Estimates from a network trained on simulations for known or invented materials (not simulated directly):

- rhombohedral PbInTe2 (lead indium telluride) (R3m, rhombohedral), interchange of one Pb atom and one In atom, charge: 0: ML-r²SCAN+rVV10 E_f (close antisite pair) 0.05 eV
- hexagonal BaGaSbO (P63mc, hexagonal): ML-DFT-HSE06 electronic dielectric constant 7.95
- amorphous Bi60Ba25Ni15 oxide: ML-r²SCAN with HSE06's shift (remark: a learned potential made the glass; this method failed a lab check) predicted Tauc gap energy ET 3.03 eV
- (112)-oriented tetragonal intermetallic V6TiRh surface (I4/mmm, tetragonal): ML-DFT-r2SCAN γ_surf 2.71 J/m2
- tetragonal boron arsenate (I-4, tetragonal): ML-DFT-r2SCAN electronic dielectric constant 2.88
- trigonal AuPdTe2 (gold palladium telluride) (P-3m1, trigonal): ML-DFT-r2SCAN ρ(300 K) 23.8 μΩ cm
- In0.0625Ga0.9375Sb/GaAs0.375Sb0.625 on InP(001): ML-HSE06 + SOC (remark: this method failed a lab check) valence band discontinuity ΔEv (positive if higher in the first layer) 0.36 eV
- rhombohedral intermetallic SrIrAl2 (R3m, rhombohedral): ML-DFT-r2SCAN shear elastic modulus 37.2 GPa